Estimates for ideal, clean interfaces

1. SiTe$_2$(0001) on top of Hf$_2$S(10-12): estimated r2SCAN+rVV10 work of separation 2.92 J/m²
2. I4/mcm W2B(211) on P4/nmm LaCuOS(001): estimated r2SCAN+rVV10 (remark: this method failed a lab check: work of separation) work of separation 2.68 J/m²
3. CuAl$_2$(101) on top of MgTa$_2$O$_6$(100): estimated r2SCAN+rVV10 (remark: this method failed a lab check: work of separation) work of separation 0.93 J/m²
4. Zr(0001) on top of BaMoO$_3$(100): estimated r2SCAN+rVV10 work of separation 3.68 J/m²
5. YPt$_3$(100) on top of CaGeN$_2$(100): estimated r2SCAN+rVV10 (remark: this method failed a lab check: work of separation) work of separation 2.74 J/m²
6. TiIr$_3$(100) on top of Mo(110): estimated r2SCAN+rVV10 work of separation 5.9 J/m²
7. RuAl(110) on ZnO(10−10) (wurtzite structure): estimated r2SCAN+rVV10 (remark: this method failed a lab check: a work of adhesion's change between two substrates) work of separation 1.92 J/m²
8. Sn(110) on top of HfSi$_2$(010): estimated r2SCAN+rVV10 work of separation 2.21 J/m²
9. LiF(100) on top of Si$_3$Ge(110) [diamond structure (100)]: estimated r2SCAN+rVV10 work of separation 0.34 J/m²
10. Ba(110) on WO2(111) (tugarinovite structure): estimated r2SCAN+rVV10 (remark: this method has passed no lab check, and failed one on pairs that react) work of separation 1.6 J/m²
11. LaCu$_2$(10-11) on top of LaAsTe(001): estimated r2SCAN+rVV10 (remark: this method failed a lab check: work of separation) work of separation 1.41 J/m²
12. Cmcm TiSi2(001) on Fm-3m HoS(100): estimated r2SCAN+rVV10 work of separation 1.5 J/m²
13. Ti$_6$O(0001) on top of PdSi(101): estimated r2SCAN+rVV10 work of separation 3.96 J/m²
14. Pt$_6$Si$_5$(001) on top of ScSb(100): estimated r2SCAN+rVV10 work of separation 1.96 J/m²
15. ScPt(110) on top of Pt$_5$Se$_4$(001): estimated r2SCAN+rVV10 work of separation 2.4 J/m²
16. Cu$_3$Ge(001) on top of Pt$_3$Te$_4$(0001): estimated r2SCAN+rVV10 work of separation 1.08 J/m²